# Neural-network predictions for real and hypothetical materials

At the ML-r²SCAN+rVV10 with HSE06 band edges level, a Sc vacancy defect (Vac_Sc) in orthorhombic ScInSe3 [Cmc2_1] (at the allowed chemical potentials that minimize its formation energy) (remark: further charges may be stable) shows a formation energy with Fermi level in mid gap of 1.37 eV.
At the ML-r²SCAN+rVV10 level, a-AlLuSiON (25.8 at.% Al, 13.3 at.% Lu, 5.3 at.% Si, 27.8 at.% O and 27.8 at.% N) (remark: a learned potential made the glass) shows a density of 5.38 g/cm³.
At the ML-r²SCAN+rVV10 level, triclinic Ga5SiSb3Te [P1] shows a predicted band gap of 0.80 eV.
According to ML-r2SCAN, the (010) monoclinic Nb6V4O25 surface [C2/m] (from the bulk band edges) has an ionization energy of 7.87 eV.
According to ML-HSE06, a H interstitial defect (H_i) in tetragonal Pb4ZrTi3O12 [I4mm] (remark: further charges may be stable) has a transition level above valence band (0/-1) of 3.23 eV.
At the ML-r²SCAN+rVV10 level, 1L bismuth oxybromide on a dicalcium nitride electrode shows a unrelaxed work of separation of 1.56 J/m².
At the ML-r2SCAN level, orthorhombic SrAu3Si2 [Cmcm] shows a plasma frequency of 3.70 eV.
According to ML-r²SCAN+rVV10 with HSE06 band edges, MgAu (110)/rubidium hydride (100) (remark: this method failed a lab check) has an electron barrier of 0.92 eV.
At the ML-r2SCAN level, the (001) tetragonal MgMo surface [P4/nmm] shows a work function of 3.22 eV.
At the ML-r2SCAN level, cubic N2OsPt [Fm-3m] shows an energy of formation of 0.26 eV/atom.
According to ML-r2SCAN, tetragonal SrPd2AsP [I4mm] has an energy of formation of -0.88 eV/atom.
At the ML-r²SCAN+U level, Mg3Co(SeO3)4 [I41/a] shows a bulk modulus of 64 GPa.